# Properties predicted by machine learning for possibly hypothetical materials

BaScGe (P4/nmm), (001) surface by ML-r2SCAN => surface energy 0.23 J/m2
junction between InxGa1−xAs (x = 0.8125) and In0.125Al0.625Ga0.25As0.5Sb0.5, pseudomorphic on GaAs(001) by ML-HSE06 + SOC (remark: this method failed a lab check) => electron barrier from the first layer into the second 0.78 eV
MgNi2F6(103) (#136), from the bulk band edges by ML-r2SCAN+U => ionization potential 8.69 eV
Sr2TiGa2P2O12 (#9) by ML-r2SCAN => electron effective mass 10.2 m_e
GaN channel with an amorphous Zr0.8Al0.2O1.38P0.35 dielectric by ML-r2SCAN with hybrid band edges (remark: a learned potential made the glass; this method failed a lab check) => electron barrier 1.11 eV
amorphous Si31Ag15Se54 by ML-r2SCAN with HSE06's shift (remark: a learned potential made the glass; this method failed a lab check) => estimated Tauc gap 1.81 eV
Li2RuP (P63/mmc), (0001) surface by ML-r2SCAN => work function 2.21 eV
Ca in contact with AlGaN2(0001) by ML-r2SCAN => interface energy 0.04 J/m²
Ag8CeO6 (#148), absolute temperature 300 K by ML-r2SCAN => isotopically pure lattice thermal conductivity 0.85 W/(m K)
Sr-doped Ag at 900 K by ML-r2SCAN => free energy of segregation to grain boundaries -0.83 eV
Rh(111) on top of HfSiS(001) by ML-r2SCAN+rVV10 (remark: this method failed a lab check) => work of separation 2.07 J/m²
palladium, dilute Zr impurity by ML-r2SCAN => heat of solution from its element -3.67 eV